Estimated by a model fitted to DFT

At the ML-predicted HSE06 level, the Al_Hf-B_Hf pair in monoclinic HfO2 (remark: shallow levels aren't counted) shows an energy of the +2/+1 transition above the valence band top of 0.54 eV. At the estimated HSE06 level, a complex of Se at a site normally held by O and the C_O substitutional defect at nearest-neighbour separation in α-Al2O3 (remark: shallow levels aren't counted) shows an energy of the -1/-2 transition above the valence band top of 5.19 eV. At the surrogate HSE06 level, the Sr_Ga-Mn_i complex in β-Ga2O3 shows a binding energy of the neutral pair of 3.29 eV. According to ML-estimated HSE06, Ag on Si's site next to interstitial Ni in diamond cubic Si [Fd-3m] has a binding energy of the pair in charge state 0 of 0.8 eV. At the surrogate HSE06 level, the As_N-Lu_Al pair in wurtzite AlN [P63mc] shows an association energy for As_N(+2) + Lu_Al(0) → As_N–Lu_Al(+2) of 0.51 eV. At the surrogate HSE06 level, the B_C-F_i complex in 4H-SiC shows a binding energy for all-neutral constituents of 3.18 eV. At the ML-HSE06 level, fluorine at an oxygen site paired with a nitrogen atom at an interstitial site in monoclinic ZrO2 [P21/c] (remark: shallow levels aren't counted) shows a ε(-1/-2) above the valence band maximum of 4.95 eV.